formula; space group; theory; birefringence at a wavelength of 589 nm
rhombohedral Ag4 As1 S8 Y3; R-3m; ML-r²SCAN shifted to the HSE06 gap; 0.37
LiCuAsO4; P42/m; ML-r²SCAN+U shifted to the HSE06 gap; 0.073
triclinic Cs1 I23 Na9 Sc3; P-1; ML-r²SCAN+rVV10 shifted to the HSE06 gap; 0.38
orthorhombic Ba1 Cd3 Pb7 Rb2 S12; C222; ML-r²SCAN+rVV10 shifted to the HSE06 gap; 0.140
tetragonal Cl4 Cs1 F2 Sb1; P4_2/m; ML-r²SCAN+rVV10 shifted to the HSE06 gap; 0.052
YCuSnSeS2; Cmcm; ML-r²SCAN shifted to the HSE06 gap; 0.242
monoclinic B5 K1 O9 Pb1; P2_1/c; ML-r²SCAN shifted to the HSE06 gap + spin-orbit coupling; 0.047
trigonal K1 O6 Os1 Ti1; P312; ML-r²SCAN+U shifted to the HSE06 gap; 0.79
triclinic Mg2 Mn2 O12 Si3 Zr1; P-1; ML-r²SCAN+U shifted to the HSE06 gap; 0.029
rhombohedral Co1 F12 Fe1 Ge1 Hf1; R-3; ML-r²SCAN+U shifted to the HSE06 gap; 0.0073
CaIn2P2; P63/mmc; ML-r²SCAN shifted to the HSE06 gap; 0.192
MgMnSe2; R3m; ML-r²SCAN+rVV10 shifted to the HSE06 gap; 0.041